Calculated results with some random noise added

At the approximate HSE level, F on O's site next to N on O's site in monoclinic HfO2 in P21/c shows a binding energy (> 0 is attractive) for F_O^+1 + N_O^+4 -> (F_O–N_O)^+5 of -0.85 eV. According to approximate HSE, C on O's site next to interstitial Li in α-quartz SiO2 in P3221 (remark: the host may rearrange around C_O–Li_i(+3); C_O–Li_i(+3) may not be converged; C_O–Li_i(+1) is lower with its parts further apart) has a charge-state transition level (+3/+1) referenced to the VBM of 1.3 eV. According to approximate HSE, a defect pair of a substitutional W impurity at the In site and the H interstitial in bixbyite indium sesquioxide (remark: at or just beyond a band edge in HSE06) has a charge-state transition level (+3/+1) referenced to the VBM of 2.36 eV. According to approximate HSE, La on Hf's site next to P on Si's site in HfSiO4 in I41/amd has a binding energy (> 0 is attractive) for La_Hf^-1 + P_Si^+1 -> (La_Hf–P_Si)^0 of 0.22 eV. According to approximate HSE, a defect pair of a substitutional Hf impurity at the Al site and a substitutional N impurity at the O site in alpha-aluminium oxide (remark: Hf_Al–N_O(+4) may not be converged) has a charge-state transition level (+4/+2) referenced to the VBM of 0.66 eV. According to approximate HSE, a defect pair of a Zn antisite on the Ga site and a Ga-site vacancy in indium gallium zinc oxide in No. 10 (alloy with ordered site occupancy) (remark: the host may rearrange around Zn_Ga–v_Ga(+2); Zn_Ga–v_Ga(+2) has rearranged away from the named sites; Zn_Ga–v_Ga(+1) can rearrange into a lower defect; the host may rearrange around Zn_Ga–v_Ga(+1)) has a charge-state transition level (+2/+1) referenced to the VBM of 0.28 eV. At the approximate HSE level, a defect pair of a C substitutional and a Zn substitutional in c-elemental silicon shows an acceptor ionization energy (0/-1) of 0.25 eV. According to approximate HSE, a defect pair of a substitutional Hf impurity at the Y site and a substitutional Si impurity at the Y site in C-type yttrium(III) oxide has a binding energy (> 0 is attractive) for Fermi level in the middle of the gap of -0.01 eV.